Estimated by a model fitted to DFT

* BaPd(111) [Cmcm]/NiSi(111) [Pnma]: ML-r2SCAN+rVV10 work of separation W_sep 2.52 J/m²
* Pt2Si(101) [I4/mmm]/K2PdCl4(001) [P4/mmm]: ML-r2SCAN+rVV10 (remark: this method failed a lab check: work of separation) work of separation W_sep 0.41 J/m²
* NbAs(001) [I41md]/AlF3(01-12) [R-3c]: ML-r2SCAN+rVV10 (remark: this method failed a lab check: work of separation) work of separation W_sep 1.07 J/m²
* LaCu2(10-10) [P6/mmm]/Mg2Si(110) [Fm-3m]: ML-r2SCAN+rVV10 (remark: this method failed a lab check: work of separation) work of separation W_sep 2.3 J/m²
* SrCN2(01-12) [R-3m]/ScAlN2(110) [Pmc21] [wurtzite (10-10)]: ML-r2SCAN+rVV10 work of separation W_sep 1.24 J/m²
* TmMg(110) [Pm-3m]/Rh(111) [Fm-3m]: ML-r2SCAN+rVV10 work of separation W_sep 4.45 J/m²
* MgB2(10-11) [P6/mmm]/PbTiO3(210) [P4mm]: ML-r2SCAN+rVV10 (remark: this method failed a lab check: work of separation) work of separation W_sep 1.93 J/m²
* LaCd(110) [Pm-3m]/FeSe2(101) [Pnnm]: ML-r2SCAN+rVV10 (remark: this method failed a lab check: work of separation) work of separation W_sep 2.04 J/m²
* V(100) [Im-3m]/SrTiO3(100) [Pm-3m]: ML-r2SCAN+rVV10 (remark: this method failed a lab check: work of separation) work of separation W_sep 2.84 J/m²
* Mo(110) [Im-3m]/AlB2(10-12) [P6/mmm]: ML-r2SCAN+rVV10 work of separation W_sep 4.02 J/m²
* TbMg(110) [Pm-3m]/SrGa4O7(001) [C2/c]: ML-r2SCAN+rVV10 (remark: this method failed a lab check: work of separation) work of separation W_sep 2.54 J/m²
* TiPtGe(100) [F-43m]/ZnSe(110) [F-43m]: ML-r2SCAN+rVV10 work of separation W_sep 1.17 J/m²
* R-3m PtTe(0001) on Cmcm CrB(010): ML-r2SCAN+rVV10 work of separation W_sep 2.2 J/m²
* Fm-3m HfO2(110) on Pca21 ZrO2(110): ML-r2SCAN+rVV10 work of separation W_sep 3.77 J/m²
* TiSi2(001) [Fddd]/PbTiO3(100) [P4mm]: ML-r2SCAN+rVV10 (remark: this method failed a lab check: work of separation) work of separation W_sep 1.7 J/m²
* interface between Zr(0001) and Co2Si-structured Ni2Si(101): ML-r2SCAN+rVV10 (remark: this method has passed no lab check, and failed one on pairs that react) work of separation W_sep 4.35 J/m²